Rough figures, taken from calculations and perturbed at random

At the approximate HSE06 level, C on O's site next to Nb on Zr's site in monoclinic ZrO2 (P21/c) (remark: the host may rearrange around C_O–Nb_Zr(+5); C_O–Nb_Zr(+5) may not be converged) shows a transition level ε(5+/3+) measured from the VBM of 2.56 eV.
At the approximate HSE06 level, substitutional Ga on the Al site paired with substitutional Mg on the Al site in alpha-Al₂O₃ (#167) shows a binding energy of the complex (Ga(Al)⁰ + Mg(Al)¹⁺ -> (Ga(Al)-Mg(Al))¹⁺, energy cost of separating the pair) of -0.07 eV.